Estimated by a model fitted to DFT

Within ML-predicted r²SCAN+rVV10, F-43m CdTe(110) on P-4m2 CdZnTe2(112) [zincblende (110)] is found to have an ideal work of separation (W_sep) of 0.81 J m⁻².

K(110) bonded to LaPO4(010) was studied in ML-predicted r²SCAN+rVV10 (remark: this method failed a lab check: a work of adhesion's change between two substrates), where its separation work equals 0.49 J m⁻².

Within ML-predicted r²SCAN+rVV10, Pm-3m ScAl3(110) on P21/m TaSe3(001) is found to have an ideal work of separation (W_sep) of 1.55 J m⁻².

I4/mcm CuAl2(211) on Fm-3m Co(100) was studied in ML-predicted r²SCAN+rVV10, where its ideal work of separation (W_sep) equals 4.18 J m⁻².

Fm-3m Cu(110) on Pnma Sr2Sn(100) was studied in ML-predicted r²SCAN+rVV10 (remark: this method failed a lab check: work of separation), where its ideal work of separation (W_sep) equals 1.56 J m⁻².

P63/mmc MnSb(10-10) on Fd-3m MgRh2O4(100) was studied in ML-predicted r²SCAN+rVV10 (remark: this method failed a lab check: work of separation), where its ideal work of separation (W_sep) equals 2.98 J m⁻².

Within ML-predicted r²SCAN+rVV10, P-3m1 CaMg2Bi2(0001) on P63/mmc MnTe(10-12) is found to have an ideal work of separation (W_sep) of 0.66 J m⁻².

Within ML-predicted r²SCAN+rVV10, I4/m Zr5Te4(110) on Fm-3m K2S(110) (remark: this method failed a lab check: work of separation) is found to have an ideal work of separation (W_sep) of 0.57 J m⁻².

Within ML-predicted r²SCAN+rVV10, Pm-3m YAg(100) on I4/mmm TiGa3(001) is found to have an ideal work of separation (W_sep) of 3.03 J m⁻².

Cm AlGa3N4(010) [wurtzite (11-20)] on R-3 MnTiO3(01-12) was studied in ML-predicted r²SCAN+rVV10, where its ideal work of separation (W_sep) equals 2.64 J m⁻².

Within ML-predicted r²SCAN+rVV10, P4/mmm Ba2Nb5O9(001) on Pm-3m SmRh(111) is found to have an ideal work of separation (W_sep) of 2.45 J m⁻².

Within ML-predicted r²SCAN+rVV10, Fm-3m Pd(110) on Fm-3m Fe3Al(100) is found to have an ideal work of separation (W_sep) of 4.54 J m⁻².